Estimates, from a fitted model

For each compound: ML-estimated static dielectric constant; ML-estimated bulk modulus K [GPa]; ML-estimated band-gap energy [eV]
MgHfNa$_2$O$_4$, 11.9, 110, 5.92
PbZr$_{0.26}$Ti$_{0.74}$O$_3$, 166, 78, 3.79
Ni$_3$K$_{20}$As$_2$O$_{18}$, 7.9, 37, 2.10
SnZr$_2$C$_{10}$S$_{10}$Cl$_2$, 7.7, 16, 2.57
Ti$_2$Sm$_2$Se$_2$O$_5$, 30.3, 110, 1.25
SmAlS3, 18.3, 80, 2.76
SnMgNd$_2$Te$_6$, 22.5, 43, 0.52
Nb$_4$CaBa$_4$O$_{15}$, 48.7, 120, 3.84